formula, functional, remark, work of separation [J/m²]
Ce(111)/B-terminated aluminium diboride-structured AlB2(10−14) stack, ML-r²SCAN+rVV10, this method failed a lab check, 3.17
K(110)/Sr-terminated orthorhombic perovskite-structured SrHfO3(010) stack, ML-r²SCAN+rVV10, this method failed a lab check, 0.41
Pt3Sn(111)/orthorhombic perovskite-structured YAlO3(001) stack, ML-r²SCAN+rVV10, this method failed a lab check, 1.32
Ir(001) on GaN(10−10) (wurtzite structure), ML-r²SCAN+rVV10, this method failed a lab check, 2.94
Pt3Sn(111) on Mo2N(100) (anti-anatase structure), ML-r²SCAN+rVV10, this method failed a lab check, 3.34
Ga(010)/fluorite-structured CaF2(111) stack, ML-r²SCAN+rVV10, this method failed a lab check, 0.26
Pb(001)/fluorite-structured CaF2(110) stack, ML-r²SCAN+rVV10, this method failed a lab check, 0.30
Ni(111)/Mo-terminated tungsten carbide-structured MoC(0001) stack, ML-r²SCAN+rVV10, this method failed a lab check, 5.02
Cr(110)/δ-MoN-structured MoN(10−10) stack, ML-r²SCAN+rVV10, this method failed a lab check, 3.72
Cu(001) on NiSi(111) (MnP structure), ML-r²SCAN+rVV10, this method failed a lab check, 3.15
Pd(001)/β-NaFeO2-structured MgSiN2(100) stack, ML-r²SCAN+rVV10, this method failed a lab check, 2.40
In(101)/C-terminated tungsten carbide-structured WC(0001) stack, ML-r²SCAN+rVV10, this method failed a lab check, 2.89
Ir(001)/Si-terminated W5Si3-structured W5Si3(110) stack, ML-r²SCAN+rVV10, this method failed a lab check, 5.02
Ag(001) on NaTaO3(120) (orthorhombic perovskite structure), ML-r²SCAN+rVV10, this method failed a lab check, 0.49
Pt(111) on PbWO4(001) (scheelite structure), ML-r²SCAN+rVV10, this method failed a lab check, 0.77
Pb(111)/rock salt-structured ZrC(110) stack, ML-r²SCAN+rVV10, this method failed a lab check, 2.29